cubic Al(100) deposited on rhombohedral CsGeI3(11-20) / ML-r²SCAN+rVV10 (remark: this method failed a lab check) / work of interfacial separation: 0.27 J m-2
rhombohedral Bi(01-15) deposited on orthorhombic KAs(010) / ML-r²SCAN+rVV10 (remark: this method failed a lab check) / work of interfacial separation: 0.37 J m-2
P63/mmc WSe2(0001) on P42/nmc Zn3P2(101) / ML-r²SCAN+rVV10 (remark: this method failed a lab check) / work of interfacial separation: 0.36 J m-2
I4/m Ti5Te4(110) on P42/mnm TiO2(100) / ML-r²SCAN+rVV10 (remark: this method failed a lab check) / work of interfacial separation: 0.90 J m-2
Fm-3m Fe3Si(111) on Pnma LaGaO3(100) / ML-r²SCAN+rVV10 (remark: this method failed a lab check) / work of interfacial separation: 2.17 J m-2
cubic Au(110) deposited on cubic InSb(110) / ML-r²SCAN+rVV10 (remark: this method failed a lab check) / work of interfacial separation: 1.48 J m-2
cubic HoTl(110) deposited on tetragonal ZnP2(001) / ML-r²SCAN+rVV10 (remark: this method failed a lab check) / work of interfacial separation: 1.38 J m-2
orthorhombic TiB(101) deposited on tetragonal AgLaOS(001) / ML-r²SCAN+rVV10 (remark: this method failed a lab check) / work of interfacial separation: 2.77 J m-2